Estimates, from a fitted model

ML-estimated band gap [eV]:
Ag3WSe4 | 1.8
AlTl2GaS4 | 2.6
FeGeAgS4 | 1.6
NaCu0.95Ag0.05Al2S4 | 3.4
O2TeTm2 | 2.1
K2TiO3 | 4.2
I(BiO3)2 | 2.6
MoPb1.92Ba0.08O5 | 4.1